Estimates, from a fitted model

# ML-estimated highest phonon frequency [wavenumbers]; ML-estimated formation enthalpy [eV/atom]; ML-estimated average volume per atom [Å³/atom]
Hf15C19: 744 -0.86 12.33
SrMn2O4: 701 -2.44 11.74
Mg4SnSe6: 309 -1.16 23.9
ZrNiPb: 204 -0.54 19.69
TiFeBiMgO6: 747 -2.33 11.64
Mg2As1.84P0.16O7: 1073 -2.22 11.71
Hg5Se4S: 257 -0.22 27.3
Cd2MnO4 (Fd-3m): 643 -1.59 11.94